compound	space group	case	functional	remark	result
amorphous Se58Te26As16	-	-	ML-r2SCAN+D3	a learned potential made the glass	estimated band gap excluding tail states 1.24 eV
Al3Ga6Se4	P-3m1, No. 164	(0001) surface plane	ML-r2SCAN+rVV10	-	electron work function 4.78 eV
monoclinic MoO2(100)/sodalite-type Ca4Al6O13(100)	-	-	ML-r2SCAN+rVV10	this method failed a lab check	work of separation W_sep 1.16 J m⁻²
amorphous Si57C43 at 2.631 g/cm³	-	-	ML-r2SCAN+rVV10	a learned potential made the glass	E-modulus 223 GPa
Ti3NiRh2	P4/mmm, No. 123	-	ML-r2SCAN	-	Drude plasma frequency 4.26 eV
junction between Ge0.625Si0.375 and Ge (substrate: GaAs(110))	-	-	ML-HSE06 + SOC	this method failed a lab check	barrier height for electrons going from Si0.375Ge0.625 to Ge 0.07 eV
Gd2Ni2In	Cmmm	(010) surface	ML-RPBE	-	hydrogen adsorption energy calculated with the RPBE functional -0.60 eV
LuZr2N3	Immm, No. 71	-	an ML model of the bands' velocities (r2SCAN, with PBEsol's spin-orbit correction)	-	r2SCAN plasma frequency 6.61 eV